{"formula": "monolayer BiOCl on TiSe2", "xc": "ML-r2SCAN+rVV10 with HSE06 band edges", "remark": "this method failed a lab check", "E_c − E_F at the interface [eV]": 0.79}
{"formula": "La6Al14P7Rh36", "sg": "P4_2/mnm", "xc": "ML-r2SCAN", "ħω_p [eV]": 2.46}
{"formula": "cubic FeNi3(110) with an α-Al(110) overlayer", "xc": "ML-r2SCAN+rVV10", "remark": "this method failed a lab check", "work of separation [J/m2]": 4.47}
{"formula": "Ti3SiO6", "sg": "P4/nmm", "xc": "ML-HSE06, on the structure from r2SCAN+U", "electronic contribution to the relative permittivity at the HSE06 level": 5.26}
{"formula": "Sn2SF8", "sg": "P-1", "xc": "ML-HSE06", "predicted band gap E_g [eV]": 4.54}
{"formula": "non-crystalline SiLaBON (25.6 at.% Si, 9.8 at.% La, 2.3 at.% B, 48.7 at.% O and 13.7 at.% N)", "xc": "ML-r2SCAN", "remark": "a learned potential made the glass", "static dielectric constant ε_0": 10.2}
{"formula": "Cs2(O2)Br", "sg": "C2/m", "xc": "ML-r2SCAN0", "predicted band gap E_g [eV]": 3.56}
{"formula": "Bi2ZnMnO6", "sg": "R3", "case": "neutral vacant O site, O-rich limit", "xc": "ML-r2SCAN+U", "defect formation energy [eV]": 2.74}